Estimates, from a fitted model

compound | ML-estimated band gap [electron volts]
K5GaPAuSe8, 1.9
Ca4As2Se [I-42d, No. 122], 1.7
Ba2ClO3Sc, 5.0
EuLiAs0.97Sb0.03 [P6_3/mmc, No. 194], 0.9
Rb1.6Cs0.4NaScF6, 9.2
In1.6Ag0.4Te2.6, 0.67
CsSmSe2 [R-3m, No. 166], 2.9
Mn3.1Ba6Ge3.9S16, 2.5
PtWO4, 1.6
Rb4GeP2.8F1.2Se12, 2.0
Zn0.75Ni0.25O [P6_3mc, No. 186], 3.3
Cd0.98Ag0.02Te, 1.5
Zn2H8Se3O12N2, 4.8
H2C6BrF2.4P0.6, 2.8
Rb2SrGeSe4, 2.7
K3Ta8O21, 4.0